ML-DFT-r2SCAN gives a (010)-oriented TiNb3In surface in C2/m, monoclinic a WF of 4.40 eV.
ML-r²SCAN with HSE06 band edges gives an oxygen monovacancy in HgNO3 in P21, monoclinic (in the growth that favours it most) (remark: further charges may be stable) a defect formation energy at mid-gap of 1.04 eV.
ML-DFT-HSE06 gives a (001)-oriented K2SrCdF6 surface in P21/c, monoclinic (from the bulk band edges) a VBM depth below vacuum of 7.70 eV.
ML-DFT-r2SCAN gives BaZnSiO4 in Pna21, orthorhombic a hole eff. mass of 6.2 m0.
ML-DFT-r2SCAN gives AgSiBO4 in P63 a shear modulus μ of 67 GPa.
ML-r²SCAN+rVV10 with HSE06 band edges gives P-421m BaTe3 (001) grown on Fm-3m LiCl (100) a valence band step from the substrate to the film of 1.63 eV.
ML-r²SCAN and r²SCAN+rVV10 predicts that Cd(NH3)CO3 in Pna21, orthorhombic has a static dielectric constant κ of 5.74.
ML-r²SCAN with HSE06 band edges predicts that an aluminum monovacancy in Ca11AlP9 in Iba2, orthorhombic (in the growth that favours it most) (remark: further charges may be stable) has a defect formation energy at mid-gap of 1.75 eV.
ML-DFT-r2SCAN predicts that melt-quenched amorphous As31Pb15Se54 (remark: a learned potential made the glass) has a static k value of 17.9.
ML-DFT-HSE06 gives interstitial oxygen in KDyO2 in R-3m, rhombohedral (remark: further charges may be stable; 4f levels left out) a transition level ε(+/0) measured from the VBM of 0.75 eV.
ML-DFT-r2SCAN predicts that a film of Gd on BeTe (001) has a γ_int of -1.76 J m⁻².
ML-DFT-r2SCAN predicts that BaSrGa2Se5 in Pca21, orthorhombic has a hole eff. mass of 1.36 m0.
ML-DFT-r2SCAN gives ordered Ba0.5Sr0.5In in Pmm2, orthorhombic an estimated band gap of 0.00 eV.
ML-DFT-r2SCAN gives the (010) surface of Ga2SbP in Pmn21 a surface energy γ of 0.59 J m⁻².
ML-r²SCAN+rVV10 gives two-layer Cu3Se2O6Br2 (remark: this method failed a lab check) a work of separation W_sep of 0.257 J m⁻².
ML-r²SCAN+rVV10 gives SrSn in Cmcm, orthorhombic an incompressibility of 37.1 GPa.